Q: What does ML-r²SCAN give for BaRaSr6Ta4O18 (Pm)?
A: The estimated energy band gap is 4.1 eV.